## Zn2As2O7 in C2/m, (111) surface
ML-r2SCAN+rVV10 results
ionization energy: 7.8 eV

## Rb₄IBr₂Cl (211) surface in Imma
ML-r2SCAN+rVV10 results
ionization energy: 5.6 eV

## Zn2Al2Te5 in P21, (10-1) surface
ML-r²SCAN results
ionization energy: 5.5 eV

## AgSeO₄ (001) surface in Pnma
ML-r²SCAN results
ionization energy: 8.0 eV

## PtTa₇Nb₇MoO₄₀ (010) surface in Cm
ML-r²SCAN results
ionization energy: 7.4 eV

## La₂Mn₃Cl₈F₄ (010) surface in C2/c
ML-r2SCAN+rVV10 results
ionization energy: 6.6 eV

## VGeSe₃ (0001) surface in R3̄
ML-r2SCAN+rVV10 results
ionization energy: 5.5 eV

## Cs₂NbF₆ (111̄) surface in C2/m
ML-r²SCAN results
ionization energy: 2.8 eV

## RbAuS₂ (0001) surface in P6₃22
ML-r2SCAN+rVV10 results
ionization energy: 3.4 eV

## RbPtVS₄ (001) surface in P4₂/mnm
ML-r2SCAN+rVV10 results
ionization energy: 4.1 eV

## AlMnGaO4 in Imma, (110) surface
ML-r2SCAN+U results
ionization energy: 4.8 eV

## TlGdCu₂F₈ (101) surface in I422
ML-r²SCAN results
ionization energy: 6.9 eV

## rock-salt CsI (100) surface
ML-r2SCAN+rVV10 results
ionization energy: 5.7 eV

## Cs₂TlCoICl₅ (112) surface in I4/mmm
ML-r2SCAN+rVV10 results
ionization energy: 5.9 eV

## LiBa₃Y₃Sn₅O₁₈ (100) surface in P2₁/m
ML-r²SCAN results
ionization energy: 5.2 eV

## Cs₃SSe₃ (100) surface in P2₁3
ML-r2SCAN+rVV10 results
ionization energy: 3.5 eV